These calculated values have been blurred a little, so none is exact

approximate hybrid DFT (HSE06) predicts that La on Zr's site next to Ta on Zr's site in monoclinic ZrO2 (space group P21/c) has a binding energy (positive if they attract) (La_Zr(-1) + Ta_Zr(+1) → La_Zr–Ta_Zr(0)) of 0.45 eV.

approximate hybrid DFT (HSE06) gives an Al–vacancy defect pair ($\mathrm{Al_{Si}}$–$\mathrm{V_{Si}}$) in 4H-silicon carbide (remark: Al_Si–v_Si(0) can rearrange into a lower defect; Al_Si–v_Si can rearrange into a lower defect; v_Si can rearrange into a lower defect) a binding energy (positive if they attract) (between neutral defects) of 0.38 eV.

approximate hybrid DFT (HSE06) gives a Pt–Na defect pair ($\mathrm{Pt_{Si}}$–$\mathrm{Na_{i}}$) in diamond cubic silicon a binding energy (positive if they attract) (Pt_Si(+1) + Na_i(+1) → Pt_Si–Na_i(+2)) of -0.4 eV.

approximate hybrid DFT (HSE06) gives a Si–Zn defect pair ($\mathrm{Si_{Ga}}$–$\mathrm{Zn_{Ga}}$) in monoclinic gallium oxide a binding energy (positive if they attract) (Si_Ga(+1) + Zn_Ga(-1) → Si_Ga–Zn_Ga(0)) of 0.31 eV.

approximate hybrid DFT (HSE06) gives a vacancy of Si next to interstitial Li in α-quartz SiO2 (space group P3221) (remark: the atom fills the vacancy; v_Si–Li_i(-3) may not be converged; v_Si(-4) may not be converged) a binding energy (positive if they attract) (v_Si(-4) + Li_i(+1) → v_Si–Li_i(-3)) of 5.21 eV.

approximate hybrid DFT (HSE06) predicts that a C–N defect pair ($\mathrm{C_{O}}$–$\mathrm{N_{O}}$) in monoclinic hafnium oxide (remark: the host may rearrange around C_O–N_O(+5); the host may rearrange around C_O(+6); C_O(+6) may not be converged; a level of C_O–N_O may be missing) has a binding energy (positive if they attract) (C_O(+6) + N_O(-1) → C_O–N_O(+5)) of 3.03 eV.

approximate hybrid DFT (HSE06) gives an O–Se defect pair ($\mathrm{O_{As}}$–$\mathrm{Se_{As}}$) in zinc-blende gallium arsenide (space group F$\bar{4}$3m, #216) (remark: the host may rearrange around O_As–Se_As(0)) a binding energy (positive if they attract) (Fermi level at mid-gap) of 0.31 eV.

approximate hybrid DFT (HSE06) gives C on N's site next to Mg on Al's site in wurtzite AlN (space group P63mc) a binding energy (positive if they attract) (between neutral defects) of 0.86 eV.

approximate hybrid DFT (HSE06) predicts that a F–La defect pair ($\mathrm{F_{O}}$–$\mathrm{La_{Hf}}$) in monoclinic HfZrO$_{4}$ (HZO) (space group Pc, #7) (an ordered alloy) has a binding energy (positive if they attract) (F_O(+1) + La_Hf(-1) → F_O–La_Hf(0)) of 0.53 eV.